Within ML-HSE06, the (0001) surface of BaNbVO₆ (P6̄, No. 174) (from the bulk band edges) is found to have an ionisation energy of 5.42 eV. The (0001) surface of Ba3Ca2O8 (R-3m) (from the bulk band edges) was studied in ML-HSE06, where its ionisation energy equals 3.78 eV. The (010) surface of KClH₂SO₃ (Pbcm, No. 57) (from the bulk band edges) was studied in ML-HSE06, where its ionisation energy equals 7.55 eV. The (100) surface of Sr₄Ge₃O₁₀ (I4/mmm, No. 139) (from the bulk band edges) was studied in ML-r²SCAN, where its ionisation energy equals 5.16 eV. The (101) surface of La₅Y₃O₁₂ (I2₁2₁2₁, No. 24) (from the bulk band edges) was studied in ML-r²SCAN, where its ionisation energy equals 4.60 eV. Within ML-HSE06, the (110) surface of Bi₁₂RuO₂₀ (I23, No. 197) (from the bulk band edges) is found to have an ionisation energy of 4.86 eV. The (110) surface of magnesium boronitride (Mg₃BN₃) (P4/mmm, No. 123) (from the bulk band edges) was studied in ML-r²SCAN, where its ionisation energy equals 3.40 eV. Within ML-r²SCAN, the (101̄0) surface of RbB₅C (P3₁, No. 144) (from the bulk band edges) is found to have an ionisation energy of 3.31 eV. Within ML-HSE06, the (110) surface of AgFeGe2O6 (C2/c) (from the bulk band edges) is found to have an ionisation energy of 7.59 eV. The (0001) surface of Cs₂Te₃ (P3₁21, No. 152) (from the bulk band edges) was studied in ML-HSE06, where its ionisation energy equals 3.68 eV. The (010) surface of Al2S3 (Imm2) (from the bulk band edges) was studied in ML-r²SCAN, where its ionisation energy equals 6.41 eV. Within ML-r²SCAN, the (110) surface of GeO2 (P41212) (from the bulk band edges) is found to have an ionisation energy of 9.37 eV. The (10-1) surface of Na2LiNbO4 (P2/c) (from the bulk band edges) was studied in ML-HSE06, where its ionisation energy equals 6.61 eV. The (110) surface of Cs2TeF7 (C2/c) (from the bulk band edges) was studied in ML-r²SCAN, where its ionisation energy equals 5.64 eV. Within ML-r2SCAN+rVV10, the (112) surface of Cu₂InGaS₄ (I4̄, No. 82) (from the bulk band edges) is found to have an ionisation energy of 5.35 eV. The (110) surface of TaLaO4 (I41md) (from the bulk band edges) was studied in ML-HSE06, where its ionisation energy equals 7.48 eV.